amorphous Si41Al36Y23 oxynitride with 15% N / ML-r²SCAN (remark: a learned potential made the glass) / formation energy: -2.89 eV/atom
a-Si-Ti-O-N (cation ratio Si:Ti = 95:5, N/(N+O) = 0.14) / ML-r²SCAN (remark: a learned potential made the glass) / formation energy: -2.61 eV/atom
a-LaSiYOx (La:Si:Y = 56:37:7) / ML-r²SCAN (remark: a learned potential made the glass) / formation energy: -3.47 eV/atom
amorphous Si64La36 oxynitride with 23% N / ML-r²SCAN (remark: a learned potential made the glass) / formation energy: -2.77 eV/atom